Within ML-r2SCAN+rVV10 with HSE06 band edges, Li substituting for Ca (LiCa) in tetragonal CaAl2Te4 [P4/nbm, no. 125] (in the growth that favours it most) (remark: further charges may be stable) is found to have a defect formation energy at the valence band maximum (q = 0) of 1.26 eV.